Estimates for ideal, clean interfaces

Pd₃Sn(100) [Pm3̄m] deposited on W(100) [Pm3̄n] was studied in ML-r2SCAN+rVV10, where its work of separation W_sep equals 4.8 J/m2.
Within ML-r2SCAN+rVV10, NbTe₄(100) [P4/mcc] deposited on Zr₂N₂S(0001) [P6₃/mmc] (remark: this method failed a lab check: work of separation) is found to have a work of separation W_sep of 0.5 J/m2.